Machine-learning estimates, not calculations

tetragonal MnO2(100) with a tetragonal HfO2(001) overlayer
functional: ML-predicted r2SCAN+rVV10
work of separation: 1.89 J/m²

tetragonal Sr4P2O(101) with a CaCu5-type YCo5(0001) overlayer
functional: ML-predicted r2SCAN+rVV10
remark: this method failed a lab check: work of separation
work of separation: 2.07 J/m²